Calculated results with some random noise added

{"formula": "zinc-blende ZnS", "sg": "F-43m", "case": "interstitial H atom next to a Zn-site vacancy", "xc": "approximate HSE06 hybrid DFT", "E_bind (V_Zn^-2 + H_i^+1 -> (V_Zn–H_i)^-1, positive = bound) [eV]": 2.52}
{"formula": "bulk 2H-tungsten(IV) sulfide", "sg": "P63/mmc", "case": "Cu_i migration, charge state +1", "xc": "approximate r2SCAN meta-GGA", "barrier to migration along the (0 0 1) plane [eV]": 0.34}
{"formula": "zinc-blende boron nitride", "sg": "F-43m", "case": "Zn_i migration, charge state 0", "xc": "approximate r2SCAN meta-GGA", "remark": "At the highest saddle the closed shell isn't the lowest electronic state", "E_mig for 3D diffusion [eV]": 4.44}
{"formula": "fluorite-type calcium difluoride", "sg": "Fm-3m", "case": "Sn_i migration, charge state 0", "xc": "approximate r2SCAN meta-GGA", "remark": "r2SCAN's barrier changed by -0.34 eV from the smaller supercell to the larger, so it may not be converged in the cell's size", "E_mig for 3D diffusion [eV]": 1.12}
{"formula": "zircon-type hafnium(IV) silicate", "case": "interstitial H atom next to a Hf-site vacancy", "xc": "approximate HSE06 hybrid DFT", "remark": "the host may rearrange around v_Hf–H_i(+1)", "E_bind (V_Hf^0 + H_i^+1 -> (V_Hf–H_i)^+1, positive = bound) [eV]": 2.03}
{"formula": "WC-type tantalum(III) nitride", "sg": "P-6m2", "case": "V_Ta-mediated Pt_Ta diffusion", "xc": "approximate r2SCAN meta-GGA", "barrier to migration along the (0 0 1) plane [eV]": 3.06}
{"formula": "wurtzite AlN", "sg": "P63mc", "case": "Mg on Al's site next to a vacancy of Al", "xc": "approximate HSE06 hybrid DFT", "remark": "Mg_Al–v_Al can rearrange into a lower defect; v_Al can rearrange into a lower defect", "E_bind (Mg_Al^-1 + V_Al^+1 -> (Mg_Al–V_Al)^0, positive = bound) [eV]": 0.13}
{"formula": "zinc monoxide (ZnO)", "case": "Zn-site vacancy next to a Mg substitutional on Zn", "xc": "approximate HSE06 hybrid DFT", "(0/-1) level relative to the valence band maximum [eV]": 0.65}
{"formula": "corundum (aluminum(III) oxide)", "case": "Ge substitutional on Al", "xc": "approximate HSE06 hybrid DFT", "remark": "some electrons of Ge_Al(-3) may be the host's own", "(-1/-3) level relative to the valence band maximum [eV]": 7.99}
{"formula": "monoclinic zirconium(IV) oxide", "sg": "P21/c", "case": "Si substitutional on Zr next to a Hf substitutional on Zr", "xc": "approximate HSE06 hybrid DFT", "remark": "some electrons of Hf_Zr–Si_Zr(-2) may be the host's own; some electrons of Si_Zr(-2) may be the host's own", "E_bind (E_F at the CBM, positive = bound) [eV]": 0.01}
{"formula": "α-quartz germanium(IV) oxide", "case": "interstitial H atom next to a Ge-site vacancy", "xc": "approximate HSE06 hybrid DFT", "remark": "v_Ge–H_i(+1) can rearrange into a lower defect; v_Ge–H_i can rearrange into a lower defect", "(+1/0) level relative to the valence band maximum [eV]": 2.6}
{"formula": "gallium mononitride (GaN)", "case": "Li substitutional on Ga next to a C substitutional on Ga", "xc": "approximate HSE06 hybrid DFT", "(+1/0) level relative to the valence band maximum [eV]": 0.46}
{"formula": "hafnium zirconate (HfZrO4)", "sg": "Pc", "case": "Ta substitutional on Hf next to a F substitutional on O, an ordered alloy", "xc": "approximate HSE06 hybrid DFT", "E_bind (Fermi level at the host's own trapped hole's level, positive = bound) [eV]": -0.55}
{"formula": "β-gallium sesquioxide", "case": "In substitutional on Ga next to a Be substitutional on Ga", "xc": "approximate HSE06 hybrid DFT", "(+1/0) level relative to the valence band maximum [eV]": 0.11}
{"formula": "zinc-blende SiGe", "sg": "F-43m", "case": "P on Si's site next to a vacancy of Ge, an ordered alloy", "xc": "approximate HSE06 hybrid DFT", "remark": "P_Si–v_Ge(+1) can rearrange into a lower defect; P_Si–v_Ge(0) can rearrange into a lower defect; at or just beyond a band edge in HSE06", "(+1/0) level's depth below the conduction band minimum [eV]": 0.78}
{"formula": "4H-carborundum", "sg": "P63mc", "case": "P substitutional on C next to a B substitutional on Si", "xc": "approximate HSE06 hybrid DFT", "remark": "B_Si–P_C(+1) can rearrange into a lower defect; B_Si–P_C(0) can rearrange into a lower defect; at or just beyond a band edge in HSE06", "(+1/0) level relative to the valence band maximum [eV]": 0.58}
{"formula": "hexagonal lanthanum sesquioxide", "sg": "P-3m1", "case": "Br_i migration, charge state -1", "xc": "approximate HSE06 hybrid DFT", "barrier to migration along the (0 0 1) plane [eV]": 1.48}
{"formula": "α-quartz silicon(IV) oxide", "sg": "P3221", "case": "interstitial Li atom next to a S substitutional on O", "xc": "approximate HSE06 hybrid DFT", "remark": "S_O–Li_i(+1) is lower with its parts further apart; the host may rearrange around S_O–Li_i(-1)", "(+1/-1) level relative to the valence band maximum [eV]": 5.88}
{"formula": "diamond cubic Si", "sg": "Fd-3m", "case": "N on Si's site next to Se on Si's site", "xc": "approximate HSE06 hybrid DFT", "E_bind (neutral defects, positive = bound) [eV]": 1.87}
{"formula": "baddeleyite-type hafnium(IV) oxide", "case": "Sn substitutional on Hf next to an In substitutional on Hf", "xc": "approximate HSE06 hybrid DFT", "E_bind (In_Hf^-1 + Sn_Hf^0 -> (In_Hf–Sn_Hf)^-1, positive = bound) [eV]": 0.08}
{"formula": "molybdenite (moly disulfide)", "sg": "P63/mmc", "case": "F substitutional on S", "xc": "approximate HSE06 hybrid DFT", "(0/-1) level relative to the valence band maximum [eV]": 1.16}
{"formula": "bixbyite diindium trioxide", "case": "interstitial F atom next to a Mo substitutional on In", "xc": "approximate HSE06 hybrid DFT", "remark": "Mo_In–F_i(+2) is lower with its parts further apart; F_i can rearrange into a lower defect", "E_bind (Mo_In^+3 + F_i^-1 -> (Mo_In–F_i)^+2, positive = bound) [eV]": 1.14}
{"formula": "magnesium monoxide (MgO)", "case": "Ti substitutional on Mg next to a Ga substitutional on Mg", "xc": "approximate HSE06 hybrid DFT", "E_bind (neutral defects, positive = bound) [eV]": 0.22}
{"formula": "diamond-cubic Ge", "sg": "Fd-3m", "case": "Al on Ge's site next to Ga on Ge's site", "xc": "approximate HSE06 hybrid DFT", "remark": "Al_Ge–Ga_Ge(-1) may not be converged", "E_bind (Al_Ge^-1 + Ga_Ge^-1 + h⁺ -> (Al_Ge–Ga_Ge)^-1, positive = bound) [eV]": -0.91}